Rough figures, taken from calculations and perturbed at random

{"formula": "monoclinic HfO2", "case": "-2 state of diffusing C interstitials", "xc": "approximate HSE06", "kinetic barrier to long-range diffusion (within the (1 0 0) plane) [eV]": 2.32}
{"formula": "3C-SiC", "sg": "F-43m", "case": "single B atom replacing C and one B atom in place of a host Si atom side by side", "xc": "approximate HSE06", "stabilization energy of the pair in B_C(-1) + B_Si(-1) → B_C–B_Si(-2) [eV]": -0.98}